# Surrogate-model predictions for known or invented materials (not calculations)

ML-r²SCAN gives a neutral Li vacancy (V_Li) in rhombohedral TaLi₄H₉ (R3, no. 146) (Li-rich) a ΔE_f of 2.88 eV.

ML-r²SCAN predicts that Pd2Si on c-BN(001) has an interfacial energy γ of 4.70 J m-2.

ML-r²SCAN+rVV10 with HSE06 band edges predicts that a Pt vacancy (V_Pt) in orthorhombic SnPt₂CsS₄ (C222₁, no. 20) (in the growth that favours it most) (remark: further charges may be stable) has a defect formation energy with E_F halfway between the VBM and CBM of 1.19 eV.

an ML model of a learned potential gives amorphous Ge97La3 oxynitride with 31% N a mass per unit volume of 3.92 g/cc.

an ML model of a dielectric-dependent hybrid + SOC gives CaSnₓTi₁₋ₓO₃ (x = 0.5)/LaGaₓIn₁₋ₓO₃ (x = 0.5), pseudomorphic on SrTiO₃(001) (remark: this method failed a lab check) a band offset CBM(LaGa₀.₅In₀.₅O₃) − CBM(CaSn₀.₅Ti₀.₅O₃) of 0.59 eV.

ML-r²SCAN+rVV10 with HSE06 band edges gives SrF₂ (111) (Fm3̄m)/CuGaS₂ (110) (I4̄2d) a band offset VBM(SrF₂) − VBM(CuGaS₂) of -4.76 eV.

ML-r²SCAN with HSE06's shift predicts that amorphous hafnium zirconium lanthanum titanium oxide (Hf₀.₃₇Zr₀.₂₂La₀.₂Ti₀.₂₁O₁.₉) (remark: a learned potential made the glass; this method failed a lab check) has a predicted optical gap E_opt from Tauc extrapolation of 4.51 eV.

ML-r²SCAN gives hexagonal CuLiTe (P6₃/mmc, no. 194) a predicted band gap E_g of 1.32 eV.

ML-r²SCAN gives triclinic LiHC₂O₂ (P1̄, no. 2) (remark: without LO-TO splitting) a highest optical phonon frequency at Γ of 3279 1/cm.

ML-r²SCAN+U+rVV10 predicts that monoclinic C₄H₁₀CoKCl₂O₇ (P2/c, no. 13) has an E_form of -0.95 eV per atom.

ML-HSE06 + SOC gives MgSe/ZnSe0.75Te0.25 on Zn0.75Cd0.25Se(001) (remark: this method failed a lab check) a band offset VBM(MgSe) − VBM(ZnSe₀.₇₅Te₀.₂₅) of -1.27 eV.

ML-r²SCAN gives orthorhombic Mg₂MnBa₂P₂O₂ (Pca2₁, no. 29) an average linear thermal expansion coefficient at 300 K of 12.6 10⁻⁶/K.

ML-r²SCAN+rVV10 predicts that orthorhombic Hf₂Ba₃S₇ (Cmmm, no. 65) has a bulk modulus B of 68 GPa.

ML-r²SCAN+rVV10 gives amorphous Si61Zr23Al9Ca7 oxynitride with 28% N (remark: a learned potential made the glass) a density (d) of 3.36 g/cc.

ML-r²SCAN gives Ca in Al at 650 K a grain boundary segregation free energy of -1.08 eV.

ML-r²SCAN+rVV10 with HSE06 band edges gives Al (100) (Fm3̄m)/NbBO₄ (110) (I4₁/amd) (remark: this method failed a lab check) a barrier height Φ_Bn of 0.46 eV.

ML-r²SCAN predicts that Zr3Si4SbSe (Amm2) has a shear modulus μ of 83 GPa.

ML-r²SCAN+rVV10 predicts that Ta3SCl7 (Cm) has an E_form of -1.56 eV per atom.

ML-r²SCAN+U predicts that orthorhombic Zn₁₀V₆As₄O₃₅ (Pbcm, no. 57) has a shear modulus μ of 50 GPa.

ML-r²SCAN with HSE06 band edges gives MgAg on GaN(000-1) (remark: this method failed a lab check) a barrier height Φ_Bn of 0.83 eV.

ML-r²SCAN gives ZrNi₂Ga on top of diamond (100) an interfacial energy γ of 3.69 J m-2.

ML-r²SCAN gives TlAsO4·H2O (P-1) an average electron effective mass of 0.41 m_e.

ML-r²SCAN+rVV10 predicts that the Ta (110)–β-gallia-structured Ga₂O₃ (100) interface (remark: this method failed a lab check) has an interface separation energy of 2.00 J m-2.

ML-r²SCAN predicts that hexagonal Al₂MgRh (P6₃/mmc, no. 194) has a shear modulus μ of 62 GPa.